orthorhombic AuInGa (space group Pnma) | ML-DFT (r2SCAN) | imaginary part of the dielectric constant due to interband transitions at 5 eV: 3.38
CoIn4 (space group P21/c) | ML-DFT (r2SCAN) | reflectivity for light of wavelength 550 nm: 63.4 %
MgInSi (space group P-1) | ML-DFT (r2SCAN) | imaginary part of the dielectric constant due to interband transitions at 5 eV: 3.98
tetragonal MnCo2InN (space group P4/mmm) | ML-DFT (r2SCAN) | density of states at the Fermi level: 0.414 per eV per atom
tetragonal Ca2RuLi3Ge4 (space group P-4m2) | ML-DFT (r2SCAN) | spin-orbit-corrected formation energy per atom: -0.45 eV atom⁻¹
triclinic KSm(SO4)2 (space group P-1) | ML-DFT (r2SCAN) | electron DOS effective mass: 7.3 m_0
Ti6Al3Pd2 (space group Imm2) | ML-DFT (r2SCAN) | mean atomic volume: 16.2 Å³/atom
tetragonal Ca5BiSn4 (space group P4/mmm) | ML-DFT (r2SCAN) | ρλ: 16.5 ×10⁻¹⁶ Ω m²